All results below come from a machine-learned surrogate that estimates what the named method would give; none is a calculation or measurement. Some random noise has been added.

The surrogate r2SCAN result for the interface segregation energy (lowest-energy interface site minus semiconductor bulk site) of a single Sc interstitial at the interface of Si(001) with an overlayer of amorphous HfO2 (remark: an idealized interface; a learned potential made the glass) is -4.08 eV.
The entry for a substitutional Ga atom at the interface between Ti2Cu3 and Ge(001) (remark: an idealized interface) records the surrogate r2SCAN dopant segregation energy (best interface site relative to the semiconductor interior, negative if the interface is preferred) as about -0.6 eV.
Next is the Fe interstitial at an interface site in the YSi/Ge(110) stack (remark: an idealized interface), where surrogate r2SCAN puts the best-site segregation energy (interface minus semiconductor interior) at -2.7 eV.
Question: For the S-on-Ge substitution at the interface of Nb (bcc) on Ge(111) (remark: an idealized interface), what is the segregation energy per dopant atom in surrogate r2SCAN? Answer: -3.56 eV.
Q: What is the surrogate r2SCAN interfacial segregation energy (energy at the preferred interface site, taking the semiconductor interior as zero) for the N_Si substitutional defect located at the Si(001)/ErAs boundary (remark: an idealized interface)? A: -2.2 eV.
Surrogate r2SCAN puts the dopant segregation energy (positive if the dopant prefers the semiconductor interior to every interface site) for a single Ru interstitial at the junction of ZrGe2 (C49) and Si(001) (remark: an idealized interface) at about -2.18 eV.
Here the dopant segregation energy (positive if the dopant prefers the semiconductor interior to every interface site) for an interface between Zr2Si and Ge(001) containing an interstitial Ru atom (remark: an idealized interface) is given by surrogate r2SCAN as -3.1 eV.
Our surrogate r2SCAN estimate of the solute segregation energy (energy with the dopant at its preferred interface site less that with it in the semiconductor) for interstitial W at the interface between TiAl (L10) and Ge(111) (remark: an idealized interface) is about -3.6 eV.
If you need the bulk-to-interface segregation energy for substitutional Be on the Si site at the interface of Si(001) with an overlayer of Ga (remark: an idealized interface), surrogate r2SCAN gives about -1.4 eV.
Result for an extra H atom between lattice sites at the interface between ScGe (CrB type) and Si(110) (remark: an idealized interface), surrogate r2SCAN level, interface segregation energy (lowest-energy interface site minus semiconductor bulk site): -1.09 eV.
If surrogate r2SCAN is used for Be substituting for Si at the junction of Zr5Te4 and Si(110) (remark: an idealized interface), the resulting dopant segregation energy (best interface site relative to the semiconductor interior, negative if the interface is preferred) is about -2.0 eV.
Using surrogate r2SCAN, we find that the segregation energy (dopant energy at the best interface site minus that inside the semiconductor) for S substituting for Si where Ta2C (relaxed from COD 8101059) meets Si(001) (remark: an idealized interface) is -3.4 eV.
Surrogate r2SCAN dopant segregation energy (positive if the dopant prefers the semiconductor interior to every interface site) for the Sb_Si substitutional defect at the interface that Si(001) forms with PtGe2 (CaCl2 type) (remark: an idealized interface): -1.00 eV.
The predicted segregation energy per dopant atom for a single Mo interstitial in the interfacial region of HfGe/Si(110) (remark: an idealized interface), using surrogate r2SCAN, is about -2.35 eV.
In surrogate r2SCAN, the bulk-to-interface transfer energy (dopant energy at the best interface site minus that in the semiconductor) associated with the amorphous Al2Mg2O5/Si(001) heterointerface hosting the Ru interstitial (remark: an idealized interface; a learned potential made the glass) is -0.6 eV.
Note on a single Sb atom replacing Ge located at the Ge(001)/Ni3Ge boundary (remark: an idealized interface): segregation energy per atom (most stable interface position minus a position inside the semiconductor) with surrogate r2SCAN is -1.4 eV.
